Machine-learning estimates, not calculations

According to ML-estimated HSE, a pair made of boron at the hafnium position and interstitial oxygen in monoclinic hafnium dioxide (remark: shallow levels aren't counted) has a transition level below conduction band (+2/+1) of 5.14 eV. According to ML-predicted HSE, Mg on Ga's site next to interstitial K in β-Ga2O3 [C2/m] (remark: shallow levels aren't counted) has a transition level above valence band (+1/0) of 0.46 eV. According to ML-predicted HSE, C on Y's site next to Nb on Y's site in cubic Y2O3 [Ia-3] (remark: shallow levels aren't counted) has a transition level below conduction band (-1/-3) of 1.13 eV. At the ML-estimated HSE level, B on Al's site next to interstitial H in α-Al2O3 [R-3c] shows a binding energy (positive if they attract) (Fermi level at the conduction band's bottom) of 0.85 eV. At the ML-estimated HSE level, a pair made of lutetium at the silicon position and an interstitial fluorine atom in alpha-quartz silicon(IV) oxide [P3221, #154] (remark: shallow levels aren't counted) shows a transition level below conduction band (0/-1) of 5.52 eV. At the ML-estimated HSE level, a pair made of manganese at the zirconium position and tantalum at the zirconium position in monoclinic zirconium oxide (remark: shallow levels aren't counted) shows a transition level above valence band (+3/+2) of 0.39 eV. According to surrogate HSE, a pair made of aluminum at the germanium position and boron at the germanium position in zincblende SiGe (long-range-ordered alloy) has a binding energy (positive if they attract) (between neutral defects) of -0.27 eV. At the ML-predicted r²SCAN level, sulfur hopping between interstitial positions in α-quartz germanium oxide (2- charge state) shows a migration barrier of 0.51 eV. At the ML-HSE level, Al on N's site next to C on N's site in wurtzite AlN [P63mc] shows a binding energy (positive if they attract) (Fermi level at the conduction band's bottom) of -0.53 eV. According to estimated HSE, a pair made of barium at the gallium position and fluorine at the arsenic position in zincblende gallium monoarsenide [F-43m, #216] has a binding energy (positive if they attract) (Ba_Ga(-1) + F_As(0) → Ba_Ga–F_As(-1)) of 1.78 eV. At the estimated HSE level, nickel hopping between interstitial positions in fluorite-type calcium difluoride (1+ charge state) shows a migration barrier of 1.54 eV. According to ML-HSE, a pair made of gallium at the phosphorus position and potassium at the indium position in cubic indium monophosphide [F-43m, #216] has a binding energy (positive if they attract) (Fermi level at mid-gap) of 1.32 eV. At the ML-predicted HSE level, a pair made of carbon at the nitrogen position and sodium at the silicon position in sinoite (disilicon dinitride oxide) (remark: shallow levels aren't counted) shows a transition level above valence band (-2/-3) of 4.05 eV. At the ML-estimated HSE level, B on C's site next to interstitial F in 3C-SiC [F-43m] (remark: shallow levels aren't counted) shows a transition level above valence band (+1/0) of 0.83 eV. According to ML-estimated HSE, a pair made of tantalum at the hafnium position and an interstitial copper atom in hafnium zirconate [Pc, #7] (long-range-ordered alloy) has a binding energy (positive if they attract) (Fermi level at mid-gap) of 0.09 eV. At the ML-estimated HSE level, a pair made of a silicon substitutional and a strontium substitutional in diamond (carbon) (remark: shallow levels aren't counted) shows a transition level above valence band (0/-1) of 3.96 eV.